Estimates for ideal, clean interfaces

MgPd(110)/Ca2Ge(100) / ML-estimated r2SCAN+rVV10 (remark: this method failed a lab check: work of separation) / W_sep 1.29 J/m2
R-3m Y2C(0001) on Fm-3m SrTe(100) / ML-estimated r2SCAN+rVV10 (remark: this method failed a lab check: work of separation) / W_sep 0.79 J/m2
TaS3(10-1)/Co2Si(100) / ML-estimated r2SCAN+rVV10 / W_sep 2.08 J/m2
BaAg2(112)/LaGa2(10-12) / ML-estimated r2SCAN+rVV10 / W_sep 1.48 J/m2
MnAs(10-10)/VRh3(100) / ML-estimated r2SCAN+rVV10 / W_sep 3.31 J/m2
YNiSb(110)/Ga2Te5(101) / ML-estimated r2SCAN+rVV10 / W_sep 1.41 J/m2
F-43m GaP(100) on Ibam SiS2(010) / ML-estimated r2SCAN+rVV10 / W_sep 0.31 J/m2
Li2Se(110)/KCuO2(110) / ML-estimated r2SCAN+rVV10 / W_sep 0.56 J/m2
IrO2(100)/Ca3SnO(110) / ML-estimated r2SCAN+rVV10 (remark: this method failed a lab check: work of separation) / W_sep 2.49 J/m2
Mo3Ga(110)/ZnWO4(010) / ML-estimated r2SCAN+rVV10 (remark: this method failed a lab check: work of separation) / W_sep 1.7 J/m2
Immm K2PtS2(011) on I4/mmm La2O2Te(101) / ML-estimated r2SCAN+rVV10 / W_sep 0.53 J/m2
PbBr2(001)/AgI(111)A / ML-estimated r2SCAN+rVV10 / W_sep 0.3 J/m2
Ni(100)/Sc2O3(100) / ML-estimated r2SCAN+rVV10 (remark: this method failed a lab check: work of separation) / W_sep 1.44 J/m2
RbI(100)/IrAs3(100) / ML-estimated r2SCAN+rVV10 / W_sep 0.22 J/m2
MnAs(10-10)/NaCl(100) / ML-estimated r2SCAN+rVV10 (remark: this method failed a lab check: work of separation) / W_sep 0.23 J/m2
Si3Ge(110) [diamond structure (100)]/orthorhombic BaTiO3(010) / ML-estimated r2SCAN+rVV10 / W_sep 1.34 J/m2
La(001)/Ti2N(101) / ML-estimated r2SCAN+rVV10 (remark: this method has passed no lab check, and failed one on pairs that react) / W_sep 2.45 J/m2
PtCoO2(0001)/NdB6(111) / ML-estimated r2SCAN+rVV10 / W_sep 4.82 J/m2
SiS2(010)/MoSe2(0001) / ML-estimated r2SCAN+rVV10 / W_sep 0.22 J/m2
RbLaO2(0001)/ε-GaSe(0001) / ML-estimated r2SCAN+rVV10 / W_sep 0.22 J/m2
TiN(100)/K2SnCl6(100) / ML-estimated r2SCAN+rVV10 (remark: this method failed a lab check: work of separation) / W_sep 0.28 J/m2
Ag(110)/TiB2(10-11) / ML-estimated r2SCAN+rVV10 / W_sep 2.18 J/m2
Ba2ZnBi2(011)/MoO3(100) / ML-estimated r2SCAN+rVV10 / W_sep 1.57 J/m2
Mo2N(100)/LaRh2(110) / ML-estimated r2SCAN+rVV10 / W_sep 3.19 J/m2